Estimated by a model fitted to DFT

cubic rubidium sulfide (111)/cubic rubidium fluoride (100) junction by ML-estimated r2SCAN+rVV10 -> ideal work of separation 0.19 J m-2